| crystal | method | remark | work of separation W_sep [J/m²] |
|---|---|---|---|
| trigonal La2O2Se(01-11)/HfO2(100) (Pca21) interface, coincidence cell 2 | ML-r2SCAN+rVV10 | this method failed a lab check | 1.4 |
| Pnma HfSi(110) on P213 PtAl(100) | ML-r2SCAN+rVV10 | this method failed a lab check | 2.7 |
| monoclinic Co2Al9(001)/tetragonal Bi2OS2(001) interface | ML-r2SCAN+rVV10 | this method failed a lab check | 1.5 |
| cubic Sc3InN(111)/hexagonal PbI2(0001) [4H polytype] interface | ML-r2SCAN+rVV10 | this method failed a lab check | 0.9 |
| tetragonal In(101)/rhombohedral LiRhO2(10-14) interface | ML-r2SCAN+rVV10 | this method failed a lab check | 1.6 |
| cubic LaPt2(111)/trigonal La2O3(0001) interface | ML-r2SCAN+rVV10 | this method failed a lab check | 1.5 |
| hexagonal NbSe2(0001)/cubic Nb3Au(110) interface | ML-r2SCAN+rVV10 | this method failed a lab check | 2.7 |
| cubic ZnTe(110)/tetragonal SnO2(100) interface | ML-r2SCAN+rVV10 | this method failed a lab check | 0.6 |
| cubic AuZn(111)/cubic CsF(100) interface | ML-r2SCAN+rVV10 | this method failed a lab check | 0.7 |
| P63mc AlN(0001)A on R-3m MgAl2Se4(0001) | ML-r2SCAN+rVV10 | this method failed a lab check | 0.7 |
| Fm-3m K2PtCl6(110) on Immm Na2PtO2(011) | ML-r2SCAN+rVV10 | this method failed a lab check | 0.6 |
| cubic SrZrO3(100)/hexagonal CdSe(11-20) interface | ML-r2SCAN+rVV10 | this method failed a lab check | 0.7 |
| hexagonal YInO3(11-20)/orthorhombic LaScO3(001) interface | ML-r2SCAN+rVV10 | this method failed a lab check | 1.8 |
| cubic CaF2(111)/monoclinic HfO2(10-1) interface | ML-r2SCAN+rVV10 | this method failed a lab check | 1.3 |
| hexagonal MoN(10-10)/tetragonal Ir3Si(101) interface | ML-r2SCAN+rVV10 | this method failed a lab check | 4.0 |
| P-3m1 TiSe2(0001) on P63mc AlN(11-20), fit 2 | ML-r2SCAN+rVV10 | this method failed a lab check | 0.4 |
| Fm-3m CaO(100) on I-42d CuGaSe2(101) | ML-r2SCAN+rVV10 | this method failed a lab check | 0.5 |
| cubic LiI(110)/rhombohedral GeTe(11-20) interface | ML-r2SCAN+rVV10 | this method failed a lab check | 0.3 |
| monoclinic ZrTe3(001)/cubic NaF(100) interface, coincidence cell 2 | ML-r2SCAN+rVV10 | this method failed a lab check | 0.2 |
| cubic CoSi(100)/cubic CdTe(110) interface | ML-r2SCAN+rVV10 | this method failed a lab check | 1.1 |
| cubic Lu2Ti2O7(110)/orthorhombic Sb2S3(100) interface | ML-r2SCAN+rVV10 | this method failed a lab check | 0.4 |
| hexagonal ZnO(11-20)/cubic Ta(110) interface | ML-r2SCAN+rVV10 | this method failed a lab check | 3.2 |
| Pm-3m BaMoO3(110) on Fd-3m La2Zr2O7(110) | ML-r2SCAN+rVV10 | this method failed a lab check | 1.1 |
| cubic CuCl(100)/cubic PbS(100) interface | ML-r2SCAN+rVV10 | this method failed a lab check | 0.7 |